Properties predicted by machine learning for real and hypothetical materials (not simulated directly).

ordered SnTe$_{0.875}$S$_{0.125}$ in R3m, P$_\text{Te}$ | ML-r²SCAN+rVV10 with HSE06 band edges (remark: further charges may be stable) | (−1/0) defect level below the bottom of the conduction band: 0.42 eV
Al$_2$GeSe in I$\bar{4}$2d, vanadium incorporated on the aluminum sublattice | ML-DD-RSH-CAM (remark: further charges may be stable) | (−1/0) defect level below the bottom of the conduction band: 0.33 eV
Ag$_2$BeSiSe$_4$ in I$\bar{4}$, N$_\text{Se}$ | ML-r²SCAN+rVV10 with HSE06 band edges (remark: further charges may be stable) | (−1/0) defect level below the bottom of the conduction band: 2.33 eV
strontium vanadate fluorapatite (Sr$_5$V$_3$O$_{12}$F), H$_\text{i}$ | ML-r²SCAN with HSE06 band edges (remark: further charges may be stable) | (−1/0) defect level below the bottom of the conduction band: 0.82 eV
GeSeS in P21/c, Sb on Ge's site | ML-r²SCAN+rVV10 with HSE06 band edges (remark: further charges may be stable) | (−1/0) defect level below the bottom of the conduction band: 1.08 eV
Cs$_3$ScF$_6$ in P2$_1$/c, V$_\text{F}$ | ML-r²SCAN with HSE06 band edges (remark: further charges may be stable) | (−1/0) defect level below the bottom of the conduction band: 0.55 eV
Sr$_2$Ge in Pnma, Li$_\text{Sr}$ | ML-hybrid DFT (HSE06) (remark: further charges may be stable) | (−1/0) defect level below the bottom of the conduction band: 0.74 eV
ordered GeSe$_{0.25}$S$_{0.75}$ in P$\bar{1}$, Ga$_\text{Ge}$ | ML-DD-RSH-CAM (remark: further charges may be stable) | (−1/0) defect level below the bottom of the conduction band: 1.12 eV
Ba2LaHO3 in P4/nmm, H vacancy | ML-DD-RSH-CAM (remark: further charges may be stable) | (−1/0) defect level below the bottom of the conduction band: 0.78 eV
Zr$_2$N$_2$O in P6$_3$/mmc, Ru$_\text{Zr}$ | ML-hybrid DFT (HSE06) (remark: further charges may be stable) | (−1/0) defect level below the bottom of the conduction band: 0.85 eV
CaGa2O4 in Pna21, Li on Ca's site | ML-r²SCAN with HSE06 band edges (remark: further charges may be stable) | (−1/0) defect level below the bottom of the conduction band: 3.48 eV
Sr$_4$Si$_2$O$_7$F$_2$ in P6$_3$/mmc, V$_\text{Sr}$ | ML-DD-RSH-CAM (remark: further charges may be stable) | (−1/0) defect level below the bottom of the conduction band: 5.61 eV
Ho3AlS9 in Cc, N on S's site | ML-hybrid DFT (HSE06) (remark: further charges may be stable; 4f levels left out) | (−1/0) defect level below the bottom of the conduction band: 1.58 eV
AgAlTiSe4 in I-4, Ag vacancy | ML-hybrid DFT (HSE06) (remark: further charges may be stable) | (−1/0) defect level below the bottom of the conduction band: 2.03 eV
GeS2 in I41/acd, Ni on Ge's site | ML-hybrid DFT (HSE06) (remark: further charges may be stable) | (−1/0) defect level below the bottom of the conduction band: 2.31 eV
Ag$_2$SiP$_2$ in I$\bar{4}$2d, S$_\text{P}$ | ML-DD-RSH-CAM (remark: further charges may be stable) | (−1/0) defect level below the bottom of the conduction band: 0.01 eV
Sc$_2$GeSe$_4$ in Fd$\bar{3}$m, Mg$_\text{Sc}$ | ML-r²SCAN+rVV10 with HSE06 band edges (remark: further charges may be stable) | (−1/0) defect level below the bottom of the conduction band: 1.14 eV
ordered GeTe$_{0.5}$Se$_{0.5}$ in R3m, H$_\text{i}$ | ML-hybrid DFT (HSE06) (remark: further charges may be stable) | (−1/0) defect level below the bottom of the conduction band: 0.38 eV
GaAl$_2$P$_3$ in Cc, Mn$_\text{Ga}$ | ML-hybrid DFT (HSE06) (remark: further charges may be stable) | (−1/0) defect level below the bottom of the conduction band: 1.60 eV
InAlN2 in Pmc21, C on N's site | ML-r²SCAN with HSE06 band edges (remark: further charges may be stable) | (−1/0) defect level below the bottom of the conduction band: 1.26 eV
ordered In$_{0.75}$Al$_{0.25}$Sb in P$\bar{4}$3m, Mg$_\text{In}$ | ML-r²SCAN+rVV10 with HSE06 band edges (remark: further charges may be stable) | (−1/0) defect level below the bottom of the conduction band: 0.84 eV
Ag$_2$CdSnSe$_2$S$_2$ in Fmm2, N$_\text{S}$ | ML-r²SCAN+rVV10 with HSE06 band edges (remark: further charges may be stable) | (−1/0) defect level below the bottom of the conduction band: 0.44 eV
BaCH4 in Pnma, H vacancy | ML-r²SCAN with HSE06 band edges (remark: further charges may be stable) | (−1/0) defect level below the bottom of the conduction band: 0.57 eV
BaLa$_2$S$_3$O$_{13}$ in P2$_1$/c, Ba$_\text{La}$ | ML-r²SCAN with HSE06 band edges (remark: further charges may be stable) | (−1/0) defect level below the bottom of the conduction band: 5.92 eV